Within ML-HSE06 + SOC, the interface of GaP with GaP0.5As0.5, pseudomorphic on In0.0625Al0.9375P(001) (remark: this method failed a lab check) is found to have an E_v(GaP) - E_v(GaAs0.5P0.5) of -0.30 eV.